amorphous HfTaON (21.9 at.% Hf, 11.3 at.% Ta, 56.1 at.% O and 10.7 at.% N)
functional: ML-r2SCAN
remark: a learned potential made the glass
static dielectric constant: 21

amorphous germanium niobium silicon oxide (Nb/(Ge+Nb+Si) = 0.37, Si/(Ge+Nb+Si) = 0.22)
functional: ML-r2SCAN
remark: a learned potential made the glass
static dielectric constant: 9

amorphous tantalum zirconium bismuth oxide (Zr/(Ta+Zr+Bi) = 0.4, Bi/(Ta+Zr+Bi) = 0.18)
functional: ML-r2SCAN
remark: a learned potential made the glass
static dielectric constant: 23

amorphous lanthanum barium zirconium calcium oxide (Ba/(La+Ba+Zr+Ca) = 0.25, Zr/(La+Ba+Zr+Ca) = 0.15, Ca/(La+Ba+Zr+Ca) = 0.09)
functional: ML-r2SCAN
remark: a learned potential made the glass
static dielectric constant: 22